Estimated by a model fitted to DFT

Calculations on rhombohedral boron subphosphide (0001) deposited on monoclinic vanadium pentoxide (001) with ML-r²SCAN+rVV10 yield a work per unit area to separate the interface into two free surfaces of 1.83 J m-2. With ML-r²SCAN+rVV10, we obtain for cubic TbHg(110) deposited on orthorhombic Sr₂SnS₄(100) (remark: this method failed a lab check: work of separation) a work per unit area to separate the interface into two free surfaces of 1.67 J m-2. With ML-r²SCAN+rVV10, we obtain for bcc sodium(100) deposited on tetragonal V₃B₂(201) a work per unit area to separate the interface into two free surfaces of 1.24 J m-2. Calculations on hexagonal tungsten carbide (101̄1) deposited on orthorhombic hafnium disilicide (021) with ML-r²SCAN+rVV10 yield a work per unit area to separate the interface into two free surfaces of 3.35 J m-2. With ML-r²SCAN+rVV10, we obtain for orthorhombic divanadium carbide (010) deposited on tetragonal Hf₂Ge(211) a work per unit area to separate the interface into two free surfaces of 4.23 J m-2. Calculations on fcc rhodium(100) deposited on orthorhombic lanthanum chromite (001) with ML-r²SCAN+rVV10 (remark: this method failed a lab check: work of separation) yield a work per unit area to separate the interface into two free surfaces of 2.03 J m-2. Calculations on δ-Ni₂Si(100) deposited on scheelite calcium tungstate (112) with ML-r²SCAN+rVV10 (remark: this method failed a lab check: work of separation) yield a work per unit area to separate the interface into two free surfaces of 1.08 J m-2. With ML-r²SCAN+rVV10, we obtain for CsCl-type PrHg(100) deposited on tetragonal copper indium sulfide (101) (remark: this method failed a lab check: work of separation) a work per unit area to separate the interface into two free surfaces of 2.61 J m-2.